Neural-network predictions for possibly hypothetical materials (not simulated directly).

ML-r²SCAN+rVV10 gives GdYMnHBr4 (space group Pmmn) a bulk modulus B of 20.9 GPa.
an ML model of the study of adsorption in HSE06+D4 (starting from r²SCAN's structures) predicts that the (10-1) facet of MgZr3Sn7Mo2O27 (space group C2/c) has a HSE06-D4 adsorption energy of CO of -0.89 eV.
ML-r²SCAN+U predicts that Tb(NO3)3 (space group P2_1/c) has a shear modulus μ of 15.2 GPa.
ML-HSE06 with spin-orbit coupling gives Ag47BiS24 (space group Amm2) an estimated band gap of 1.20 eV.
ML-HSE06 with spin–orbit coupling gives the interface of In0.25Al0.1875Ga0.5625As with ZnSTe (Te content 81.25%), strained to GaSb (001) (remark: this method failed a lab check) an E_c(ZnS0.1875Te0.8125) - E_c(In0.25Al0.1875Ga0.5625As) of 0.89 eV.
ML-HSE06 with spin–orbit coupling gives the interface of In0.5625Al0.1875Ga0.25P with AlAsSb (Sb content 75%), strained to GaAs (001) (remark: this method failed a lab check) an E_v(In0.5625Al0.1875Ga0.25P) - E_v(AlAs0.25Sb0.75) of -1.08 eV.
ML-HSE06 gives the (010) facet of La2Fe2S5 (space group Cmc2_1) (from the bulk band edges) an ionization potential (IP) of 5.80 eV.
ML-r²SCAN+rVV10 gives amorphous Al52Lu48 oxide (remark: a learned potential made the glass) a Young modulus of 127 GPa.
ML-r2SCAN predicts that the (11-20) surface of Si3Zr9O4 (space group R32) has a surface formation energy of 1.75 J/m^2.
ML-r2SCAN predicts that Tl2Ti(O2)F4·H2O (space group P2_1/c) has an effective mass of holes of 3.8 m0.
ML-HSE06 gives a cobalt substitutional on magnesium (CoMg) in ordered Mg0.5Cd0.5SiP2 (space group I-4) (remark: further charges may be stable) a trap level E_t − E_v (-1/0) of 1.73 eV.
ML-r2SCAN predicts that the (201) surface of VPt5 (space group C2/m) has a surface formation energy of 1.99 J/m^2.
ML-r2SCAN predicts that the (100) surface of Mg4Si3Ge3O16 (space group P1) has a surface formation energy of 1.08 J/m^2.
an ML model of a dielectric-dependent hybrid with spin–orbit coupling gives the interface of BaSn0.25Ti0.75O3 with Sr0.5Pb0.5ZrO3, strained to PbZr0.25Hf0.75O3 (001) (remark: this method failed a lab check) an E_c(Sr0.5Pb0.5ZrO3) - E_c(BaSn0.25Ti0.75O3) of 1.72 eV.
an ML model of a dielectric-dependent hybrid with spin–orbit coupling predicts that the interface of SrZr0.25Ti0.75O3 with Ba0.5Sr0.5Zr0.25Ti0.75O3, strained to SrTiO3 (001) (remark: this method failed a lab check) has an E_c(Ba0.5Sr0.5Zr0.25Ti0.75O3) - E_c(SrZr0.25Ti0.75O3) of -0.11 eV.
ML-RPBE gives the (311) facet of Ni2Cu5Zn4Sb4 (space group F-43m) a ΔE_CO* (RPBE) of -1.31 eV.
ML-HSE06 with spin–orbit coupling gives the interface of InGaAs (In content 68.75%) with GaAsSb (Sb content 37.5%), strained to GaAs (001) (remark: this method failed a lab check) an E_v(In0.6875Ga0.3125As) - E_v(GaAs0.625Sb0.375) of -0.29 eV.
ML-r2SCAN predicts that ScMnAl4 (space group P4/mmm) has a resistivity ρ at 300 K of 24.8 uOhm cm.
ML-r²SCAN+rVV10 with HSE06 band edges gives Fm-3m Ir(110) on P63mc ZnO(11-20) (remark: this method failed a lab check) an electron injection barrier of 0.34 eV.
ML-r²SCAN+rVV10 with HSE06 band edges predicts that a cubic Laves phase MgCu2(111)/antifluorite K2S(111) stack (remark: this method failed a lab check) has an electron injection barrier of 0.75 eV.
ML-r2SCAN predicts that ZrO2 with a largely disordered PdY metal gate, interfacial oxygen 7 nm⁻² (remark: a learned potential made the glass; this method failed a lab check) has an effective work function of the metal on the dielectric of 3.58 eV.
ML-r²SCAN+rVV10 gives the (001) facet of CaSc2Te4 (space group P2/m) a surface formation energy of 0.57 J/m^2.
ML-r²SCAN+rVV10 with HSE06 band edges predicts that a C49 ZrSi2(010)/tetragonal BaSrTi2O6(110) [perovskite (100)] stack (remark: this method failed a lab check) has an electron injection barrier of 0.20 eV.
ML-GW (G₀W₀@r²SCAN) gives As2Se2S (space group C2/m) an estimated band gap of 1.24 eV.